These calculated values have been blurred a little, so none is exact

alpha-Al2O3 in R-3c, 1NN complex of a single O interstitial with a single Si atom replacing Al; approximate HSE06; binding energy for Si_Al(-1) + O_i(-2) → Si_Al–O_i(-3) 0.27 eV
wurtzite GaN in P63mc, Mn on Ga's site next to Zn on Ga's site; approximate HSE06; energy lowering upon pairing, Mn_Ga(+1) + Zn_Ga(-1) → Mn_Ga–Zn_Ga(0) 0.06 eV
β-Ga2O3 in C2/m, substitutional Ca on the Ga sublattice next to an extra, interstitial Ga atom; approximate HSE06; Fermi-level-dependent binding energy at the conduction band's bottom 0.96 eV
monoclinic ZrO2 in P21/c, Mg_Zr-Sc_Zr complex; approximate HSE06; stabilization energy of the pair in Mg_Zr(-2) + Sc_Zr(-1) → Mg_Zr–Sc_Zr(-3) -0.2 eV
silicon, complex of a vacancy on the Si site and an O interstitial; approximate HSE06; binding energy (positive if they attract) (v_Si(0) + O_i(0) → v_Si–O_i(0)) 2 eV
monoclinic HfO2, C on O's site next to Y on Hf's site; approximate HSE06; binding energy for C_O(-1) + Y_Hf(-1) → C_O–Y_Hf(-2) 0.01 eV
HfZrO4 in Pc, nearest-neighbor pair of F in place of one O atom and Al in place of one Hf atom, an ordered alloy; approximate HSE06; binding energy for all-neutral constituents 4.91 eV
2H-MoS2 in P63/mmc, O at a S site paired with the S vacancy; approximate HSE06; binding energy for E_F pinned at the conduction band's bottom 0.19 eV
wurtzite ZnO, Mg on Zn's site next to Si on Zn's site; approximate HSE06; complex binding energy with E_F at mid-gap -0.11 eV
crystalline InGaZnO4, with Ga and Zn ordered in rows, Zn on Ga's site next to a vacancy of Ga; approximate HSE06 (remark: the host may rearrange around Zn_Ga–v_Ga(0); the host may rearrange around v_Ga(0); v_Ga can rearrange into a lower defect); binding energy (positive if they attract) (between neutral defects) 1.02 eV
zinc-blende InP, 1NN complex of the Mg_In substitutional defect with a single P atom replacing In; approximate HSE06; binding energy (positive if they attract) (between neutral defects) 1.58 eV
4H-SiC in P63mc, C occupying one Si site adjacent to a single As atom replacing Si; approximate HSE06; binding energy evaluated at the valence band's top 0.15 eV
2H-WS2, empty W lattice site paired with the W monovacancy at nearest-neighbour distance; approximate HSE06 (remark: v_W–v_W(-2) may not be converged); pair binding energy (v_W(-1) + v_W(-1) → v_W–v_W(-2)) 2.02 eV
c-In2O3, C_O-Zn_In complex; approximate HSE06 (remark: C_O–Zn_In(+5) may not be converged; C_O(+6) may not be converged); binding energy associated with C_O(+6) + Zn_In(-1) → C_O–Zn_In(+5) 4.16 eV
β-Si3N4, C on Si's site next to P on Si's site; approximate HSE06; binding energy (attraction positive) for C_Si(-1) + P_Si(+1) → C_Si–P_Si(0) 1.33 eV
zinc-blende SiGe, extra F atom between lattice sites and P substituting for Si side by side, an ordered alloy; approximate HSE06 (remark: P_Si(+1) can rearrange into a lower defect; F_i can rearrange into a lower defect); energy released by the reaction P_Si(+1) + F_i(-1) → P_Si–F_i(0) 0.34 eV